ML-r2SCAN with spin–orbit coupling predicts that rhombohedral Ca2O7SrZr2 (R-3) has a valence spin splitting of 0.0 meV.
ML-r2SCAN with spin–orbit coupling predicts that triclinic C26H36Br4O8Zn (P-1) has a valence spin splitting of 0.0 meV.